an ML model of a dielectric-dependent hybrid + SOC gives the interface of Ba₀.₅Sr₀.₅ZrO₃ with SrSn₀.₅Ti₀.₅O₃ (substrate: PbHfO₃(001)) (remark: this method failed a lab check) a CBO (SrSn₀.₅Ti₀.₅O₃ relative to Ba₀.₅Sr₀.₅ZrO₃) of -0.53 eV.

ML-r2SCAN+rVV10 gives the trigonal tin disulfide (0001)/tetragonal zinc thiogallate (100) interface (remark: this method failed a lab check) an ideal work of separation (W_sep) of 0.14 J/m^2.

ML-r2SCAN+rVV10 gives SrAuZn (100) (space group P2₁3, No. 198) a work function Φ of 3.10 eV.

ML-HSE06 predicts that LaEuZnCdF₁₀ (space group R-3c, No. 167) has an estimated energy band gap of 4.61 eV.

ML-r2SCAN+U gives the (100) surface of GdCu3Al4O12 (space group Im-3) a valence band maximum below the vacuum level of 6.51 eV.

ML-r2SCAN with HSE06 band edges predicts that Sr incorporated on the Ag sublattice (SrAg) in AgCrSeS (space group I2₁2₁2₁, No. 24) (remark: further charges may be stable) has a (0/+1) charge transition level above the VBM of 1.36 eV.

ML-r2SCAN+rVV10 with HSE06 band edges gives the antimonene monolayer/nickel disilicide (111) interface (remark: this method failed a lab check) a barrier height Φ_Bn of 0.89 eV.

ML-r²SCAN gives the NbSn₂/silicon(001) contact an energy per unit interface area of 1.02 J/m^2.

ML-r²SCAN gives palladium dissolved at low concentration in Y (space group I4₁/amd, No. 141) a solution energy relative to the elemental solute of -1.24 eV.

ML-r²SCAN gives the Cd impurity in Cu at T = 450 K a free energy of grain boundary segregation of -0.52 eV.

ML-HSE06 gives K₃DySi₂O₇ (space group P6₃/mcm, No. 193) an ion-clamped dielectric constant of 2.57.

ML-HSE06 predicts that Y5V2O12 (space group C2/m) has an ion-clamped dielectric constant of 4.50.

ML-r²SCAN predicts that hexagonal Ti₅Si₃ has an average linear thermal expansion coefficient at room temperature of 7.6 ppm/K.

ML-r²SCAN gives melt-quenched amorphous SiAlON (24 at.% Si, 12.9 at.% Al, 54.9 at.% O and 8.2 at.% N) (remark: a learned potential made the glass) an estimated electronic band gap taking tail states into account of 3.98 eV.

ML-HSE06 gives Cs2NaYI6 (space group Fm-3m) an estimated energy band gap of 4.15 eV.

ML-r2SCAN+U predicts that Zn2MnTa2O8 (space group C2/c) (remark: without LO-TO splitting) has a highest Γ-point phonon frequency of 838 cm⁻¹.

ML-r2SCAN+rVV10 with HSE06 band edges predicts that monolayer MoSSe (Se side down) on Au(111) (remark: this method failed a lab check) has a barrier height Φ_Bn of 0.92 eV.

ML-r2SCAN+rVV10 gives BL HfTe₃ (remark: this method failed a lab check) a work of adhesion (W_ad) of 0.381 J/m^2.

ML-r²SCAN predicts that Au₃Nb in contact with zirconia (remark: a learned potential made the glass) has a work of separation W_sep without relaxation of 0.86 J/m^2.

ML-r2SCAN+rVV10 predicts that KBaAg₂Te₄ (112) (space group I4mm, No. 107) has a γ_surf of 0.46 J/m^2.

ML-r2SCAN+rVV10 predicts that melt-quenched amorphous aluminum tantalum titanium oxide (Ta/(Al+Ta+Ti) = 0.32, Ti/(Al+Ta+Ti) = 0.13) (remark: a learned potential made the glass) has a mass density ρ_m of 5.26 g/cm3.

ML-HSE06 + SOC gives In0.875Ga0.125As0.4375P0.5625/In0.75Al0.25As0.25P0.75 on GaSb(110) (remark: this method failed a lab check) a CBO (In₀.₇₅Al₀.₂₅As₀.₂₅P₀.₇₅ relative to In₀.₈₇₅Ga₀.₁₂₅As₀.₄₃₇₅P₀.₅₆₂₅) of 0.31 eV.

ML-r2SCAN+rVV10 with HSE06 band edges predicts that the palladium diselenide monolayer/tantalum carbide (100) interface (remark: this method failed a lab check) has a barrier height Φ_Bn of 0.77 eV.

an ML model of a dielectric-dependent hybrid + SOC predicts that the interface of Sr₀.₅Pb₀.₅Zr₀.₂₅Sn₀.₇₅O₃ with lanthanum scandate (substrate: KTa₀.₅Sb₀.₅O₃(001)) (remark: this method failed a lab check) has a CBO (LaScO₃ relative to Sr₀.₅Pb₀.₅Zr₀.₂₅Sn₀.₇₅O₃) of 1.44 eV.